Task: estimate the ML-r2SCAN result for TbMg₂Si₂ [I4/mmm].
Answer: color coordinate L* 77

Task: estimate the ML-r2SCAN+rVV10 result for RhSnS₄ [C2/m].
Answer: color coordinate L* 64

Task: estimate the ML-r2SCAN result for Cu₂Ag₆Pt [C2/m].
Answer: color coordinate L* 85

Task: estimate the ML-r2SCAN result for Hf₆CuTe₂ [P6̄2m].
Answer: color coordinate L* 78